Formula, Symmetry, Case, Method, Surface energy [J/m2]
Ag2Mn2GeS6, C2/m, (20-1) surface, ML-DFT-r2SCAN, 0.2